Values estimated by a neural network for materials that may not exist (not simulated directly).

ML-r²SCAN gives PdPt$_{2}$Zn (space group Cmmm, no. 65) a shear elastic modulus of 71 GPa.

ML-r2SCAN+rVV10 with HSE06 band edges gives monolayer SnO/W(110) (remark: this method failed a lab check) an electron injection barrier of 1.7 eV.

ML-r²SCAN gives Cu$_{5}$Ni$_{6}$Pd$_{4}$Pt$_{40}$ (space group C2/m, no. 12) a ħω_p of 3.7 eV.

ML-r2SCAN+rVV10 with HSE06 band edges predicts that CaPtF$_{6}$(01-12) [R-3] on Nb$_{2}$O$_{5}$(100) [C2/c] has a barrier height for holes going from CaPtF$_{6}$ to Nb$_{2}$O$_{5}$ of -0.4 eV.

ML-r2SCAN and HSE06 gives Ag$_{2}$CuGaO$_{4}$ (space group P2/m, no. 10) an ε(0) of 12.

ML-HSE06 gives BaAlH4I (space group C2/m) a predicted band gap of 4.2 eV.

ML-r²SCAN gives NaPO3 (space group R-3c) (remark: without LO-TO splitting) a maximum zone-center phonon frequency (no LO-TO splitting) of 1271 cm-1.

an ML model of a dielectric-dependent hybrid + SOC predicts that the β-AlGaO$_{3}$–β-Sc$_{2}$O$_{3}$ heterointerface (substrate: β-Al$_{0.75}$Ga$_{1.25}$O$_{3}$(−201)) (remark: this method failed a lab check) has a barrier height for holes going from β-AlGaO$_{3}$ to β-Sc$_{2}$O$_{3}$ of -0.3 eV.

ML-HSE06 + SOC predicts that the GaAs$_{0.1875}$Sb$_{0.8125}$–In$_{0.1875}$Al$_{0.8125}$As heterointerface (substrate: InP(001)) (remark: this method failed a lab check) has a barrier height for electrons going from GaAs$_{0.1875}$Sb$_{0.8125}$ to In$_{0.1875}$Al$_{0.8125}$As of 0.0 eV.

ML-r²SCAN gives the ordered Zr$_{3}$Fe$_{5}$Sb$_{0.5}$As$_{3.5}$ (100) surface (space group I-4m2, no. 119) a surface energy per unit area of 1.5 J/m2.

ML-r2SCAN+rVV10 gives In$_{2}$AsTe (space group Pnnm, no. 58) a predicted band gap of 0.0 eV.

ML-r²SCAN predicts that As$_{3}$PN$_{4}$O$_{4}$ (space group P4$_{1}$22, no. 91) has an ε$_{∞}$ (r2SCAN) of 3.6.

ML-r2SCAN on a learned potential's paths predicts that nitrogen diffusion via vacancies in La$_{3}$TiN$_{4}$ (space group Pm-3m, no. 221) (path: the easiest) has an activation energy for migration of 1.7 eV.

ML-r2SCAN+rVV10 gives Na$_{12}$GaGe$_{4}$NbS$_{18}$ (space group Cm, no. 8) a K$_{0}$ of 27 GPa.

ML-r²SCAN gives amorphous Si91Sr9 oxynitride with 27% N (remark: a learned potential made the glass) an E$_{form}$ of -2.4 eV per atom.

ML-r2SCAN+U+rVV10, with HSE06's ε∞ predicts that Ni7Ga2O10 (space group P-1) has an ε(0) of 11.

ML-r²SCAN predicts that amorphous Co60Fe23Ti17 (remark: a learned potential made the glass; the modulus is about 15% above a fully relaxed glass's) has a tensile modulus of 151 GPa.

ML-r²SCAN predicts that amorphous SiO2/HfO2 with an oxide layer of 75% In and 25% Mo (remark: a learned potential made the glass; this method failed a lab check; the HfO2 is largely crystalline) has a threshold voltage shift of -0.16 V.

ML-HSE06 predicts that P on F's site in KMgF3 (space group Pm-3m) (remark: further charges may be stable) has an acceptor ionization energy (0/−) of 5.9 eV.

ML-HSE06 gives KNdCl$_{4}$ (space group P4/mmm, no. 123) (remark: 4f levels left out) a predicted band gap of 5.2 eV.

ML-HSE06 gives BaBiHgGa (space group Amm2, no. 38) a predicted band gap of 0.0 eV.

ML-r2SCAN+rVV10 predicts that monolayer PtSe$_{2}$/TiTe$_{2}$ has a work per unit area to rigidly separate the interface of 0.3 J/m2.

ML-HSE06 predicts that the MgAlAsTe (10-11) surface (space group P3m1, no. 156) (from the bulk band edges) has an ionisation energy of 5.7 eV.

ML-r²SCAN predicts that Mn$_{3}$BeCu$_{5}$Sb (space group P6/mmm, no. 191) has a ħω_p of 3.5 eV.

ML-r²SCAN predicts that a neutral vacancy on the hafnium sublattice in ScHf$_{3}$Pt$_{4}$Tl$_{4}$ (space group P-43m, no. 215) (hafnium-rich environment) has a ΔE$_{f}$ of 3.0 eV.

ML-r²SCAN gives ZnMnRu (space group Pmn2$_{1}$, no. 31) a predicted band gap of 0.0 eV.

ML-r2SCAN+rVV10 with HSE06 band edges gives monolayer PtS$_{2}$/Ta$_{2}$Se (remark: this method failed a lab check) an electron injection barrier of 0.5 eV.

ML-HSE06 gives the TaF$_{5}$ (100) surface (space group C2/c, no. 15) (from the bulk band edges) an ionisation energy of 12.0 eV.

ML-r²SCAN gives Ba$_{4}$HfSc$_{2}$Zn$_{3}$N$_{8}$ (space group P-1, no. 2) a conduction-band effective mass of 0.9 m_e.

ML-RPBE gives the MgNi$_{3}$In$_{2}$ (10-12) surface (space group P-3m1, no. 164) a H adsorption energy (RPBE) of -0.4 eV.

ML-r2SCAN+rVV10 with HSE06 band edges predicts that Sb vacancy in Ba2CaSb2 (space group Ibam) (remark: further charges may be stable) has a charge-state transition level (+/0) referenced to the VBM of 1.2 eV.

ML-r2SCAN+rVV10 with HSE06 band edges gives Nb(110)/Ta$_{3}$N$_{5}$(011) (pseudobrookite structure) an electron injection barrier of 0.2 eV.